Surrogate-model predictions (not calculations)

Formula, Symmetry, Case, Theory, Result
BaCu3Se3, "Pm-3n, No. 223", (2 1 1) slab, an ML model of the study of adsorption in HSE06+D4 (starting from r2SCAN's structures), energy change on hydrogen adsorption using the HSE06 hybrid functional with Grimme's D4 dispersion -0.1 eV
MnAl2, C2/c, (11-1) surface, ML-r²SCAN, H adsorption energy (r2SCAN) -0.3 eV
Ir2Pt7, "P-31m, No. 162", (0001) slab, ML-RPBE, RPBE adsorption energy of H -0.3 eV
Dy3Y2Ta3In5Mo2, "R-3m, No. 166", (11-20) slab, ML-r²SCAN, H adsorption energy (r2SCAN) -1.2 eV
CuPd2Te6, "P-31m, No. 162", (10-11) slab, an ML model of the study of adsorption in HSE06 (starting from r2SCAN's structures), F adsorption energy (HSE06) 0.6 eV
LaGaO3, P63/mmc, (10-12) surface, an ML model of the study of adsorption in HSE06 (starting from r2SCAN's structures), OH adsorption energy (HSE06) 1.0 eV
PdCuIn4, "P4/mmm, No. 123", (2 0 1) slab, "ML-BEEF-vdW, on RPBE's structures", S adsorption energy (BEEF-vdW) -0.6 eV
CsRbAg, "Pca2_1, No. 29", (1 1 0) slab, ML-RPBE, RPBE adsorption energy of H 0.0 eV